Surrogate-model predictions for known or invented materials (not first-principles results):

* Mn$_3$CdSb$_4$Se$_8$Br$_4$ [C2/m, No. 12]: ML-r²SCAN+rVV10 66 component of the elastic stiffness tensor in Voigt notation 22.7 GPa
* HfW$_3$B$_4$ [Pmm2, No. 25]: ML-r2SCAN 66 component of the elastic stiffness tensor in Voigt notation 253.9 GPa
* Ta30Cr3GeW3 [I-4m2]: ML-r2SCAN 66 component of the elastic stiffness tensor in Voigt notation 72.3 GPa
* orthorhombic AgAsPdS3 [P2_12_12_1, no. 19]: ML-r2SCAN 66 component of the elastic stiffness tensor in Voigt notation 16.0 GPa
* Hf$_3$TiIrPd$_4$ [F$\bar{4}$3m, No. 216]: ML-r2SCAN 66 component of the elastic stiffness tensor in Voigt notation 61.6 GPa
* Se$_2$Bi$_4$O$_{15}$ [P2$_1$, No. 4]: ML-r²SCAN+U 66 component of the elastic stiffness tensor in Voigt notation 29.0 GPa
* YSc$_2$Zn$_4$FeCu [I4/mmm, No. 139]: ML-r2SCAN 66 component of the elastic stiffness tensor in Voigt notation 38.1 GPa
* Zn$_8$PtAg$_3$ [Pmma, No. 51]: ML-r2SCAN 66 component of the elastic stiffness tensor in Voigt notation 48.5 GPa
* S$_8$H$_{16}$Cl$_2$CuHg$_2$N$_8$ [P$\bar{1}$, No. 2]: ML-r²SCAN+rVV10 66 component of the elastic stiffness tensor in Voigt notation 7.6 GPa
* Y$_2$Ru$_2$Ir$_3$B$_4$ [Fmmm, No. 69]: ML-r2SCAN 66 component of the elastic stiffness tensor in Voigt notation 91.5 GPa
* Pt$_4$CuAl$_3$ [I4/mmm, No. 139]: ML-r2SCAN 66 component of the elastic stiffness tensor in Voigt notation 117.2 GPa
* Ba$_3$In$_2$TeSi [Imm2, No. 44]: ML-r2SCAN 66 component of the elastic stiffness tensor in Voigt notation 21.4 GPa
* Bi2CdS6 [C2/m]: ML-r²SCAN+rVV10 66 component of the elastic stiffness tensor in Voigt notation 19.6 GPa
* UOBr$_4$ [I4, No. 79]: ML-r²SCAN+rVV10 66 component of the elastic stiffness tensor in Voigt notation 4.4 GPa
* SrRhGa$_2$ [Cmcm, No. 63]: ML-r2SCAN 66 component of the elastic stiffness tensor in Voigt notation 19.0 GPa
* EuInPRh3Au [Amm2]: ML-r2SCAN 66 component of the elastic stiffness tensor in Voigt notation 56.6 GPa